| Formula | Symmetry | System | Method | Remark | Charge-state transition level (-1/0) referenced to the VBM [eV] |
|---|---|---|---|---|---|
| Hf$_{3}$N$_{4}$ | I$\bar{4}$3d | substitutional Ce on the Hf site (Ce$_\text{Hf}$) | ML-hybrid DFT (HSE06) | further charges may be stable | 1.7 |
| AsBePSi | Cc | P vacancy (V$_\text{P}$) | ML-r2SCAN with HSE06 band edges | further charges may be stable | 1.4 |
| CdHgMg$_{2}$Se$_{4}$ | I$\bar{4}$2m | substitutional Fe on the Mg site (Fe$_\text{Mg}$) | ML-r2SCAN+rVV10 with HSE06 band edges | further charges may be stable | 2.4 |
| ordered Ga$_{0.5}$Al$_{0.5}$P | P$\bar{4}$m2 | substitutional Mg on the Al site (Mg$_\text{Al}$) | ML-hybrid DFT (HSE06) | further charges may be stable | 0.0 |
| Ag$_{2}$CdGeTe$_{4}$ | I$\bar{4}$ | Ge-on-Te antisite defect (Ge$_\text{Te}$) | ML-r2SCAN with HSE06 band edges | further charges may be stable | 0.5 |
| GaInO$_{4}$Zn | Cmcm | substitutional Li on the Zn site (Li$_\text{Zn}$) | ML-r2SCAN with HSE06 band edges | further charges may be stable | 1.2 |
| Al$_{4}$BaS$_{7}$ | Pmn2$_{1}$ | substitutional P on the S site (P$_\text{S}$) | ML-r2SCAN with HSE06 band edges | further charges may be stable | 1.4 |
| CrF$_{24}$Ga$_{3}$In$_{4}$Sr$_{4}$ | C2/m | F vacancy (V$_\text{F}$) | ML-r2SCAN with HSE06 band edges | further charges may be stable | 2.3 |
| Fe$_{7}$Se$_{8}$Zn | P$\bar{1}$ | substitutional Si on the Se site (Si$_\text{Se}$) | ML-DD-RSH-CAM | further charges may be stable | 1.1 |
| CaMgF4 | Cmc21 | O on F's site | ML-r2SCAN with HSE06 band edges | further charges may be stable | 4.4 |
| O$_{4}$Sn$_{2}$Ti | P4$_{2}$/mbc | substitutional Nb on the Ti site (Nb$_\text{Ti}$) | ML-hybrid DFT (HSE06) | further charges may be stable | 1.8 |
| RbS$_{2}$Sc | P6$_{3}$/mmc | S vacancy (V$_\text{S}$) | ML-r2SCAN+rVV10 with HSE06 band edges | further charges may be stable | 3.0 |
| GaSb | F$\bar{4}$3m | substitutional C on the Sb site (C$_\text{Sb}$) | ML-hybrid DFT (HSE06) | further charges may be stable | 0.0 |
| Fr$_{4}$H$_{10}$Mg$_{3}$ | Cmce | substitutional Cu on the Mg site (Cu$_\text{Mg}$) | ML-DD-RSH-CAM | further charges may be stable | 3.7 |
| MgSnSbP | Cc | O on Mg's site | ML-r2SCAN+rVV10 with HSE06 band edges | further charges may be stable | 0.6 |
| La$_{2}$O$_{7}$Sn$_{2}$ | P2$_{1}$/c | substitutional Al on the Sn site (Al$_\text{Sn}$) | ML-r2SCAN with HSE06 band edges | further charges may be stable | 1.2 |
| B$_{2}$O$_{4}$Pb | P2$_{1}$/c | substitutional Li on the Pb site (Li$_\text{Pb}$) | ML-r2SCAN with HSE06 band edges | further charges may be stable | 1.1 |
| HfSe$_{4}$Zn$_{2}$ | I$\bar{4}$ | Hf vacancy (V$_\text{Hf}$) | ML-hybrid DFT (HSE06) | further charges may be stable | 1.3 |
| BiO$_{6}$SbSn | P$\bar{3}$1c | substitutional C on the Sb site (C$_\text{Sb}$) | ML-r2SCAN with HSE06 band edges | further charges may be stable | 0.6 |
| SrZn2P2 | P-3m1 | Zn on Sr's site | ML-hybrid DFT (HSE06) | further charges may be stable | 1.1 |
| AsGeSe | Pnna | substitutional F on the Se site (F$_\text{Se}$) | ML-r2SCAN+rVV10 with HSE06 band edges | further charges may be stable | 1.3 |
| SbScSe$_{3}$ | P2$_{1}$/m | substitutional Si on the Sb site (Si$_\text{Sb}$) | ML-r2SCAN+rVV10 with HSE06 band edges | further charges may be stable | 0.2 |
| MgS$_{2}$ | Pa$\bar{3}$ | S vacancy (V$_\text{S}$) | ML-r2SCAN with HSE06 band edges | further charges may be stable | 2.8 |
| K$_{2}$Pd$_{3}$Se$_{4}$ | Fddd | substitutional C on the Se site (C$_\text{Se}$) | ML-hybrid DFT (HSE06) | further charges may be stable | 1.3 |